Rough figures, taken from calculations and perturbed at random.

Within the approximate r²SCAN approximation, the partition energy in Si₀.₅Ge₀.₅ relative to Si for Br as an interstitial at the interface of Si0.5Ge0.5 on Si(110) (1.19×10¹⁴ per cm²) (remark: another sort of site lies lower; the alloy is an ordered stand-in) takes the value -0.19 eV.
Using approximate HSE, we find that the partition energy in In₀.₅Ga₀.₅As relative to InP for B in place of Ga or In at the interface of In0.5Ga0.5As on InP(001) (1.43×10¹⁴ per cm²) is about -0.07 eV.
For a substitutional Mg impurity (Ge or Si site) at the Si₀.₅Ge₀.₅-on-Si(110) interface (2D concentration of 1.19×10¹⁴ atoms per cm²) (remark: another sort of site lies lower; the alloy is an ordered stand-in), we find the approximate r²SCAN partition energy in Si₀.₅Ge₀.₅ relative to Si to be about -0.43 eV.
The approximate r²SCAN number for the dopant energy in bulk Ge relative to bulk Si₀.₂₅Ge₀.₇₅ of Pb in place of Ge or Si at the interface of Ge on Si0.25Ge0.75(001) (1.59×10¹⁴ per cm²) (remark: the alloy is an ordered stand-in) is about -0.1 eV.
This section concerns the copper interstitial at the interface between Al₀.₅Ga₀.₅As and the GaAs(001) substrate (2D concentration of 1.56×10¹⁴ atoms per cm²), whose partition energy in Al₀.₅Ga₀.₅As relative to GaAs in approximate HSE is about -0.2 eV.
Result for In replacing Al or Ga at the interface of Al₀.₂₅Ga₀.₇₅As grown on GaAs(001) (2D concentration of 1.56×10¹⁴ atoms per cm²), approximate HSE level, partition energy in Al₀.₂₅Ga₀.₇₅As relative to GaAs: about -0.02 eV.
